## MnGa4O7 in P21/m
ML-r²SCAN+U results
Debye temperature: 468 K

## Sr3CaAu4 in Im-3m
ML-DFT-r2SCAN results
Debye temperature: 169 K

## Ti4InC2As in P-6m2
ML-DFT-r2SCAN results
Debye temperature: 544 K

## AgCdSb in Aem2
ML-DFT-r2SCAN results
Debye temperature: 171 K

## Cu7Ni in Fm-3m
ML-DFT-r2SCAN results
Debye temperature: 388 K

## HfPd2Zn3 in P6/mmm
ML-DFT-r2SCAN results
Debye temperature: 318 K

## Ba8SbAsS2N2 in R3
ML-r²SCAN+rVV10 results
Debye temperature: 189 K

## NiPtO2 in R-3m
ML-r²SCAN+U results
Debye temperature: 407 K

## WPt2Cr in P4/mmm
ML-DFT-r2SCAN results
Debye temperature: 373 K

## Pd4PtInMo in P4/mmm
ML-DFT-r2SCAN results
Debye temperature: 319 K

## Hf8C5 in C2/m
ML-DFT-r2SCAN results
Debye temperature: 394 K

## TaMo7Ge16 in I4/mmm
ML-DFT-r2SCAN results
Debye temperature: 512 K